compound & symmetry & system & theory & remark & result \\
\hline
ordered Ge$_{0.75}$Si$_{0.25}$Bi & R3m & - & ML-r2SCAN+rVV10 & - & compression modulus 41.1 GPa \\
Rh$_5$Pt$_6$V$_4$C$_2$ & I4/mmm & - & ML-r2SCAN meta-GGA & - & estimated energy band gap 0.00 eV \\
Ti5Ge7 & C2/m & (001) surface & an ML model of the study of adsorption in HSE06+D4 (starting from r2SCAN's structures) & - & E$_{ads}$ of OH (HSE06+D4) -0.24 eV \\
LAO & Pm$\bar{3}$m & Va$_{\mathrm{La}}$ migration, ion charge: 3, path: the easiest & ML-r2SCAN on a learned potential's paths & - & migration energy 5.02 eV \\
glassy Sn$_{15.6}$In$_{10.1}$La$_{7.2}$Hf$_{3.3}$O$_{63.8}$ & - & - & ML-r2SCAN meta-GGA & a learned potential made the glass & static relative permittivity ε$_r$ 17.3 \\
Ir$_3$MgY$_4$O$_{12}$ & P$\bar{1}$ & Va$_{\mathrm{O}}$ migration, path: the easiest & ML-r2SCAN on a learned potential's paths & - & migration energy 1.42 eV \\
amorphous Al97Si3 oxynitride with 23% N & - & - & ML-r2SCAN with HSE06's shift & a learned potential made the glass; this method failed a lab check & estimated Tauc gap 4.76 eV \\
NbRh/O-terminated diamond(110) contact & - & - & ML-r2SCAN with HSE06 band edges & this method failed a lab check & n-type SBH 3.28 eV \\